BiTeF in P4/nmm was studied in ML-r²SCAN, where its static k value equals 93. Within ML-r2SCAN on a learned potential's paths, Pd migration by the vacancy mechanism in MnPd2Ag in P4/mmm (path: the easiest) is found to have a migration barrier of 1.04 eV. BaSr₅Te₆(131) surface in C2/m (from the bulk band edges) was studied in ML-r2SCAN+rVV10, where its E_vac − E_VBM equals 4.65 eV. Within ML-r²SCAN, K₂Ba₂GeBi₃Pd₃ in P4mm is found to have a bulk modulus B of 28.8 GPa. An O dopant on a P site in ruthenium diphosphide (RuP₂) in Pnnm (defect formation energy minimized over growth conditions) was studied in ML-r2SCAN with HSE06 band edges (remark: further charges may be stable), where its defect formation energy with EF halfway between the VBM and CBM equals 2.15 eV. Within ML-DD-RSH-CAM, NaInP₂S₆ in Fdd2 is found to have an estimated electronic band gap of 4.17 eV. A F vacancy in sodium hexafluoroindate (Na₃InF₆) in Pna2₁ was studied in ML-HSE06 (remark: further charges may be stable), where its E(0/-1) - E_VBM equals 6.16 eV. Within ML-r2SCANh, KBaScMoO₆ in P2₁ is found to have an estimated electronic band gap of 3.20 eV. Mg₂Zr₆Al₄Ag₉Rh₂₇ in P4/mmm was studied in ML-r²SCAN, where its plasma energy equals 3.59 eV. BaSrNi₂O₆ in P6̄m2 was studied in ML-r2SCAN+U, where its electron effective mass equals 2.36 m_0. Within ML-r²SCAN, HfGe on 4H-SiC(000-1) is found to have an interfacial energy γ of 1.87 J/m2. ZrNiSi(100) surface in Pnma was studied in ML-RPBE, where its E_ads(S) from RPBE equals -2.97 eV.